None of the values below was calculated or measured; each is a machine-learned estimate of what the named method would yield. Some random noise has been added.

If estimated r2SCAN is used for the YSb/Ge(001) heterointerface hosting In at a site normally held by Ge (remark: an idealized interface), the resulting bulk-to-interface segregation energy is -1.2 eV.
The estimated HSE06 result for the neutral binding energy (referenced to the two isolated neutral defects, positive if pairing is favoured) of the Cr_i defect in the first coordination shell of the Pt-on-Si substitution in SiGe is about 1.5 eV.
Question: For CuAu(101) on MoB(112) (α-MoB structure) with an amount of Mn equivalent to 0.17 ML trapped beneath the film (remark: this method has passed no lab check, and failed one on pairs that react), what is the work of separation after relaxation in estimated r2SCAN+rVV10? Answer: 2.9 J/m².
The estimated HSE06 number for the binding energy of Na at an interstitial site and Re substituting for Ge in adjacent positions in the Ge (Fd-3m) lattice (remark: all defects neutral) is 1.25 eV.
In the estimated HSE06 description of a cluster of two C and two S substituted next to a vacancy in germanium (remark: all defects neutral), the total binding energy is 5.02 eV.
